Rough figures, taken from calculations and perturbed at random

## HfO2, N(i) in charge state -3, monoclinic
approximate HSE06 results
remark: The r2SCAN search in 96 sites also met a path whose top is at only about 1.3 eV
migration barrier (within the (1 0 0) plane): 2.56 eV

## zinc-blende ZnTe, interstitial Be atom in the +2 charge state
approximate HSE06 results
kinetic barrier to long-range diffusion (in all three dimensions): 0.35 eV

## BN [P63/mmc], +2 state of interstitial Mo atoms, hexagonal, unpaired electrons: 2
approximate r2SCAN results
migration barrier (within the (0 0 1) plane): 1.61 eV